Output of a DFT surrogate for possibly hypothetical materials (not first-principles results).

We ran ML-r2SCAN+rVV10 with HSE06 band edges on a V(110) coating on rutile-type ZnF$_2$(110) and found that its n-type Schottky barrier height is 1.34 eV. We ran ML-r2SCAN+rVV10 with HSE06 band edges on CuAu(101) on SnO2-ended BaSnO3(001) (cubic perovskite structure) and found that its n-type Schottky barrier height is 0.27 eV. When a Tl(0001) coating on fluorite-type ThO$_2$(110) is calculated with ML-r2SCAN+rVV10 with HSE06 band edges, the n-type Schottky barrier height is 2.95 eV. When a NiAl(110) coating on zircon-type ScPO$_4$(100) is calculated with ML-r2SCAN+rVV10 with HSE06 band edges, the n-type Schottky barrier height is 1.98 eV.